compound; theory; remark; result
GaSb/In0.75Ga0.25As0.5625P0.4375 interface (substrate: InP(001)); ML-HSE06 + SOC; this method failed a lab check; ΔE_v (GaSb relative to In0.75Ga0.25As0.5625P0.4375) 0.99 eV
In0.9375Ga0.0625As0.5625P0.4375/MgS1−xSex (x = 0.0625) interface (substrate: InP(001)); ML-HSE06 + SOC; this method failed a lab check; ΔE_v (In0.9375Ga0.0625As0.5625P0.4375 relative to MgS0.9375Se0.0625) 2.02 eV
InxAl1−xAs (x = 0.25)/Hg0.5Zn0.5S0.5Se0.5 interface (substrate: GaP0.9375Sb0.0625(001)); ML-HSE06 + SOC; this method failed a lab check; ΔE_v (In0.25Al0.75As relative to Hg0.5Zn0.5S0.5Se0.5) 0.46 eV
GaAs1−xSbx (x = 0.4375)/InxAl1−xP (x = 0.25) interface (substrate: InP(001)); ML-HSE06 + SOC; this method failed a lab check; ΔE_v (GaAs0.5625Sb0.4375 relative to In0.25Al0.75P) 0.94 eV
InxGa1−xP (x = 0.5)/InxGa1−xAs (x = 0.375) interface (substrate: InAs(110)); ML-HSE06 + SOC; this method failed a lab check; ΔE_v (In0.5Ga0.5P relative to In0.375Ga0.625As) -0.26 eV
MgSe/In0.875Al0.125As0.625P0.375 interface (substrate: InP(001)); ML-HSE06 + SOC; this method failed a lab check; ΔE_v (MgSe relative to In0.875Al0.125As0.625P0.375) -1.67 eV
InxGa1−xAs (x = 0.875)/GaAs interface (substrate: In0.9625Ga0.0375P(001)); ML-HSE06 + SOC; this method failed a lab check; ΔE_v (In0.875Ga0.125As relative to GaAs) -0.02 eV
Al0.0625Ga0.9375P0.375Sb0.625/GaAs interface (substrate: In0.375Ga0.625As(001)); ML-HSE06 + SOC; this method failed a lab check; ΔE_v (Al0.0625Ga0.9375P0.375Sb0.625 relative to GaAs) 0.31 eV